amorphous Al45Nb32Co23 oxide
functional: ML-r2SCAN with HSE06's shift
remark: a learned potential made the glass; this method failed a lab check
estimated optical band gap E$_{g}$ from the Tauc plot: 4.24 eV

ZrNi$_{2}$Si$_{2}$/Si(111) interface, with Cl segregation
functional: ML-r²SCAN
interface energy: 0.79 J/m²

CrGa$_{4}$Ge (Cm)
functional: ML-r²SCAN
formation energy from the elements: 0.05 eV per atom

Pu$_{4}$Ti$_{3}$Pd$_{3}$Au$_{6}$O$_{18}$ (P$\bar{3}$m1), at 300 K
functional: ML-r2SCAN+U
lattice thermal conductivity κ$_{pure}$ of isotopically pure material: 3.9 W/mK